yttrium germanide (Y5Ge) (space group No. 10) / ML-r²SCAN / net magnetization: 0.002 μB per atom